LaYAgZn in Amm2 was studied in ML-DFT (r2SCAN), where its interband contribution to ε2 at 5 eV equals 5.53.

Within ML-DFT (r2SCAN), P2Te in P63/mmc is found to have an interband contribution to ε2 at 5 eV of 8.9.

Y3Rh2Au in P4/mmm was studied in ML-DFT (r2SCAN), where its interband contribution to ε2 at 5 eV equals 9.1.

Within ML-DFT (r2SCAN), Ni9SiGe2 in P4/mmm is found to have an interband contribution to ε2 at 5 eV of 8.38.

Ba2Au4Ge3Si in P-4m2 was studied in ML-DFT (r2SCAN), where its interband contribution to ε2 at 5 eV equals 6.78.

Within ML-DFT (r2SCAN), LaY2Al2Zn16Ir2 in R-3m is found to have an interband contribution to ε2 at 5 eV of 7.95.

Within ML-DFT (r2SCAN), LaPdLiSi2 in I-4m2 is found to have an interband contribution to ε2 at 5 eV of 8.7.

Mg6ZrCo3Ir6 in P6mm was studied in ML-DFT (r2SCAN), where its interband contribution to ε2 at 5 eV equals 7.34.

Ti2Cu3 in Fdd2 was studied in ML-DFT (r2SCAN), where its interband contribution to ε2 at 5 eV equals 8.8.

Cd4As in I4/m was studied in ML-DFT (r2SCAN), where its interband contribution to ε2 at 5 eV equals 2.97.

Within ML-DFT (r2SCAN), W2S3 in P21/m is found to have an interband contribution to ε2 at 5 eV of 10.2.

Within ML-DFT (r2SCAN), Sr2NiGe2 in C2/m is found to have an interband contribution to ε2 at 5 eV of 5.87.

Ba9Ca7Ga3SiSn in R3 was studied in ML-DFT (r2SCAN), where its interband contribution to ε2 at 5 eV equals 3.15.

Within ML-DFT (r2SCAN), CaCrB3 in P21/m is found to have an interband contribution to ε2 at 5 eV of 6.92.

Within ML-DFT (r2SCAN), Ti5Al in P-62m is found to have an interband contribution to ε2 at 5 eV of 6.38.

Within ML-DFT (r2SCAN), TiNi7Sb2P2 in I4/mmm is found to have an interband contribution to ε2 at 5 eV of 6.68.

Within ML-DFT (r2SCAN), SrMg2Pt2 in I4/mmm is found to have an interband contribution to ε2 at 5 eV of 3.94.

Nb5Zn3N in P63/mcm was studied in ML-DFT (r2SCAN), where its interband contribution to ε2 at 5 eV equals 9.4.

Within ML-DFT (r2SCAN), Zr4GaTi2S in P-6m2 is found to have an interband contribution to ε2 at 5 eV of 8.13.

CoNi2Pt in I-4m2 was studied in ML-DFT (r2SCAN), where its interband contribution to ε2 at 5 eV equals 5.22.

Ba2TaFe3 in R-3m was studied in ML-DFT (r2SCAN), where its interband contribution to ε2 at 5 eV equals 5.19.

LaAuAs in P3m1 was studied in ML-DFT (r2SCAN), where its interband contribution to ε2 at 5 eV equals 8.7.

Within ML-DFT (r2SCAN), MgPd2 in P63/mmc is found to have an interband contribution to ε2 at 5 eV of 4.66.

Within ML-DFT (r2SCAN), HfZrSiIrAu2 in P-62m is found to have an interband contribution to ε2 at 5 eV of 10.7.